# Values estimated by a neural network

We ran ML-r2SCAN on the orthorhombic Co$_2$Al(001) surface (space group Cmcm, orthorhombic) and found that its r2SCAN-calculated adsorption energy E$_{ads}$ for CH$_3$ is 0.48 eV.

We ran ML-RPBE on the orthorhombic Rh$_2$Zn$_5$(010) surface (space group Pbam, orthorhombic) and found that its hydrogen adsorption energy calculated with the RPBE functional is -0.21 eV.

We ran an ML model of the study of adsorption in HSE06+D4 (starting from r²SCAN+rVV10's structures) on the monoclinic Pd$_{15}$InB$_8$(101) surface (space group Cm, monoclinic) and found that its ΔE_S* (HSE06+D4) is -1.61 eV.

We ran ML-r2SCAN on the tetragonal ScTi$_3$Al$_4$Zn$_3$B$_4$(110) surface (space group I4/m, tetragonal) and found that its fluorine adsorption energy calculated with the r²SCAN functional is -2.15 eV.

We ran ML-r2SCAN on the hexagonal Ti$_2$PtGa$_3$(0001) surface (space group P6$_3$/mmc, hexagonal) and found that its hydrogen adsorption energy calculated with the r²SCAN functional is -0.48 eV.

When the monoclinic Ti$_{10}$GaNi$_8$Pb$_3$N$_6$(001) surface (space group P2$_1$/m, monoclinic) is calculated with ML-RPBE, the oxygen adsorption energy calculated with the RPBE functional is 1.26 eV.

We ran ML-RPBE on the (10-14) surface of Sc2GeTe (space group R-3m) and found that its hydrogen adsorption energy calculated with the RPBE functional is 0.17 eV.

When the cubic ZrV$_4$Ga(110) surface (space group F$\bar{4}$3m, cubic) is calculated with ML-r2SCAN, the sulfur adsorption energy calculated with the r²SCAN functional is -3.83 eV.

When the tetragonal MgTi$_2$Rh$_3$(100) surface (space group P4/mmm, tetragonal) is calculated with ML-r2SCAN, the oxygen adsorption energy calculated with the r²SCAN functional is -2.60 eV.

We ran ML-r2SCAN on the (010) surface of Cu3AuIn (space group P21/m) and found that its r2SCAN-calculated adsorption energy E$_{ads}$ for H$_2$O is -0.27 eV.

We ran ML-RPBE on the (112) surface of Y3CuGe3 (space group Imm2) and found that its RPBE E$_{ad}$(OH) is -1.62 eV.

We ran an ML model of the study of adsorption in HSE06 (starting from r²SCAN's structures) on the (010) surface of SrGa12Fe11 (space group Immm) and found that its HSE06 adsorption energy of S is -1.80 eV.

When the (101) surface of Pt3Ga (space group P4/mbm) is calculated with ML-RPBE, the RPBE E$_{ad}$(CO) is -1.65 eV.

When the orthorhombic Sc$_2$MnNiGa$_4$(111) surface (space group Amm2, orthorhombic) is calculated with ML-RPBE, the hydrogen adsorption energy calculated with the RPBE functional is -0.43 eV.

We ran ML-RPBE on the (001) surface of CaAl2ZrO6 (space group C2/c) and found that its hydrogen adsorption energy calculated with the RPBE functional is 1.42 eV.

We ran ML-RPBE on the tetragonal MoZn$_3$(112) surface (space group I4/mmm, tetragonal) and found that its hydrogen adsorption energy calculated with the RPBE functional is -0.47 eV.